Compound	Space group	System	Theory	Remark	Result
orthorhombic potassium strontium orthovanadate (001) surface	No. 19	-	ML-r²SCAN	-	surface energy 0.56 J/m2
LaV2	Immm	-	ML-r2SCAN, quasi-harmonic to first order	-	mean linear thermal expansion at 300 K by r2SCAN 11.2 10⁻⁶/K
orthorhombic calcium aluminum vanadium oxide Ca2AlVO6	No. 36	-	ML-r²SCAN	-	static dielectric constant 9.7
fcc copper(111) on top of rhombohedral Ga3PO7(11-20), coincidence cell 2	-	-	ML-r2SCAN+rVV10 with HSE06 band edges	this method failed a lab check	electron barrier 2.11 eV
monoclinic barium strontium copper arsenide Ba2SrCu18As6	No. 8	-	ML-HSE06	-	estimated band gap 0.00 eV
orthorhombic strontium scandium selenide SrSc2Se4 (021) surface	No. 63	from the bulk band edges	ML-HSE06	-	ionization potential 6.17 eV
Y impurity in Ag at T = 500 K	-	-	ML-r²SCAN	-	free energy of segregation to grain boundaries -0.43 eV
rhombohedral As4CaIn2Ni	No. 166	-	ML-r²SCAN	-	plasma frequency 3.53 eV
monoclinic GaNb4Nd3O24W4 (10-2) surface	No. 4	from the bulk band edges	ML-HSE06	4f levels left out	ionization potential 5.21 eV
Rh2Cu3	C2/m	(111) surface	ML-r²SCAN	-	work function 4.80 eV
junction between gallium arsenide and Al0.1875Ga0.8125P0.875Sb0.125, strained to GaAs (110)	-	-	ML-HSE06 with spin–orbit coupling	this method failed a lab check	electron barrier from the first layer into the second 0.20 eV
triclinic intermetallic Mg4IrSn (10-1) surface	No. 2	-	ML-r²SCAN	-	work function 3.59 eV
monoclinic mercury beryllium telluride HgBe7Te8	No. 5	-	ML-r2SCAN+rVV10	-	estimated band gap 1.92 eV
trigonal barium calcium oxide BaCa2O3	No. 164	native O interstitial, Δμ at the growth limit of lowest defect ΔH_f	ML-r2SCAN with HSE06 band edges	further charges may be stable	formation energy with Fermi level in mid gap 1.46 eV
orthorhombic Bi4CaGaK4NaYb	No. 72	-	ML-r2SCAN+rVV10	-	hole mass 10.5 m_e
melt-quenched amorphous 83.7SiO2-12.2P2O5-4.1Y2O3 (mol%)	-	-	ML-r²SCAN	a learned potential made the glass	static dielectric constant 4.54